- LaGa2OF7 (Imm2): ML-DFT-r2SCAN highest polar longitudinal frequency 775 cm-1